A fitted model's guesses for materials that may not exist (not first-principles results):

Formula, Space group, Functional, Elastic constant (C12) [GPa]
GeSnSe3, P21/c, ML-r2SCAN+rVV10, 12
YCoSbO6, P42nm, ML-r2SCAN+U, 163
YAl4C3N, C2/m, ML-DFT-r2SCAN, 87
Sr2Fe3RhO8, R-3m, ML-r2SCAN+U, 118
Sr6ZrSnPt19, I4/mmm, ML-DFT-r2SCAN, 113
Mo2FeRu5, Amm2, ML-DFT-r2SCAN, 185
Be2HgSe3SO2, P222_1, ML-r2SCAN+rVV10 and r2SCAN, 40
Ag5Au5Se10Br2, P2_13, ML-DFT-r2SCAN, 35
Sc4Ti4Zn7Ag, P4/mbm, ML-DFT-r2SCAN, 68
Zr3Si2PdZnRu2, Amm2, ML-DFT-r2SCAN, 145
CaMgInSn, Pmmm, ML-DFT-r2SCAN, 28
Y2MgO4, Fd-3m, ML-r2SCAN+rVV10, 98